amorphous Cu36Si32Al21P11 oxide
functional: ML-r²SCAN with HSE06's shift
remark: a learned potential made the glass; this method failed a lab check
estimated Tauc bandgap E_g: 4.5 eV

amorphous Si₂₆Sb₅Se₆₉
functional: ML-r²SCAN with HSE06's shift
remark: a learned potential made the glass; this method failed a lab check
estimated Tauc bandgap E_g: 2.1 eV

amorphous 55GeO₂·26CaO·19SnO₂
functional: ML-r²SCAN with HSE06's shift
remark: a learned potential made the glass; this method failed a lab check
estimated Tauc bandgap E_g: 3.9 eV

amorphous Ta64Hf21Nb9Zn6 oxide
functional: ML-r²SCAN with HSE06's shift
remark: a learned potential made the glass; this method failed a lab check
estimated Tauc bandgap E_g: 4.6 eV

amorphous As₄₁Se₅₉
functional: ML-r²SCAN with HSE06's shift
remark: a learned potential made the glass; this method failed a lab check
estimated Tauc bandgap E_g: 1.6 eV

amorphous Sc88As12 oxide
functional: ML-r²SCAN with HSE06's shift
remark: a learned potential made the glass; this method failed a lab check
estimated Tauc bandgap E_g: 5.1 eV

amorphous Ta66Zn20Te14 oxide
functional: ML-r²SCAN with HSE06's shift
remark: a learned potential made the glass; this method failed a lab check
estimated Tauc bandgap E_g: 4.5 eV

amorphous 71.5TiO₂·11.7Ga₂O₃·16.8SnO₂
functional: ML-r²SCAN with HSE06's shift
remark: a learned potential made the glass; this method failed a lab check
estimated Tauc bandgap E_g: 4.0 eV

amorphous Ti₃₇Sb₂₃Se₄₀
functional: ML-r²SCAN with HSE06's shift
remark: a learned potential made the glass; this method failed a lab check
estimated Tauc bandgap E_g: 1.6 eV

amorphous Sb40As24Sn13Se23
functional: ML-r²SCAN with HSE06's shift
remark: a learned potential made the glass; this method failed a lab check
estimated Tauc bandgap E_g: 0.3 eV

amorphous Zr₀.₆₁Sr₀.₃₉O₁.₄₉₂N₀.₀₇₉
functional: ML-r²SCAN with HSE06's shift
remark: a learned potential made the glass; this method failed a lab check
estimated Tauc bandgap E_g: 4.4 eV

amorphous Ga₃₁Te₃₈Se₃₁
functional: ML-r²SCAN with HSE06's shift
remark: a learned potential made the glass; this method failed a lab check
estimated Tauc bandgap E_g: 1.0 eV

amorphous Al62Pd22Sr16 oxide
functional: ML-r²SCAN with HSE06's shift
remark: a learned potential made the glass; this method failed a lab check
estimated Tauc bandgap E_g: 3.9 eV

amorphous 67SrO·33BaO
functional: ML-r²SCAN with HSE06's shift
remark: a learned potential made the glass; this method failed a lab check
estimated Tauc bandgap E_g: 3.5 eV

amorphous 34.2La₂O₃·56.4HfO₂·9.4BaO
functional: ML-r²SCAN with HSE06's shift
remark: a learned potential made the glass; this method failed a lab check
estimated Tauc bandgap E_g: 5.3 eV

amorphous Sb35Si28Te37
functional: ML-r²SCAN with HSE06's shift
remark: a learned potential made the glass; this method failed a lab check
estimated Tauc bandgap E_g: 0.6 eV